Machine-learning estimates, not calculations

formula & method & remark & work of separation W_sep [J m-2] \\
\hline
film of MnIr(110) (P4/mmm) on SrTiO₃(110) (Pm3̄m) & surrogate r2SCAN+rVV10 & this method failed a lab check: work of separation & 1.52 \\
I4/mmm TiAl3(112) on P6/mmm ScB2(0001) & surrogate r2SCAN+rVV10 & - & 4.76 \\
Cmc21 Cs2Se3(010) on Pm-3m CsCl(100) & surrogate r2SCAN+rVV10 & - & 0.41 \\
film of WC(112̄0) (P6̄m2) on Sn(110) (I4₁/amd) & surrogate r2SCAN+rVV10 & - & 2.67 \\
P63/mcm Ta5N6(10-10) on P-31m SrSb2O6(10-12) & surrogate r2SCAN+rVV10 & this method failed a lab check: work of separation & 2.98 \\
Pmc21 AlInN2(110) [wurtzite (10-10)] on P-3m1 SnSe2(0001) & surrogate r2SCAN+rVV10 & - & 0.55 \\
film of Nb₃Au(110) (Pm3̄n) on HgCdTe₂(112) (P4̄m2) [zincblende (110)] & surrogate r2SCAN+rVV10 & this method failed a lab check: work of separation & 2.34 \\
film of Li(100) (Im3̄m) on P₂O₅(100) (Pnma) & surrogate r2SCAN+rVV10 & this method failed a lab check: work of separation & 1.09 \\
film of Cs₂GeF₆(111) (Fm3̄m) on Ba₄Ta₂O₉(0001) (P6₃/m) & surrogate r2SCAN+rVV10 & - & 0.39 \\
film of Sn(110) (I4₁/amd) on Mg₃NF₃(100) (Pm3̄m) & surrogate r2SCAN+rVV10 & this method failed a lab check: work of separation & 0.52 \\
P-6m2 MoP(10-10) on P63/mmc MnTe(0001) & surrogate r2SCAN+rVV10 & this method failed a lab check: work of separation & 0.59 \\
Ti(0001) on KBr(110) (rock salt structure) & surrogate r2SCAN+rVV10 & this method failed a lab check: a work of adhesion's change between two substrates & 0.68 \\
film of LiZn(100) (Fd3̄m) on Fe(110) (Im3̄m) & surrogate r2SCAN+rVV10 & - & 2.71 \\
Pbca PdS2(001) on F-43m GaP(110) & surrogate r2SCAN+rVV10 & - & 0.33 \\
Ca(111) on MoB2(10−14) (rhombohedral MoB2 structure) & surrogate r2SCAN+rVV10 & this method has passed no lab check, and failed one on pairs that react & 2.51 \\
film of CuTe(001) (Pmmn) on Cu₂GeTe₃(010) (Imm2) & surrogate r2SCAN+rVV10 & - & 0.25 \\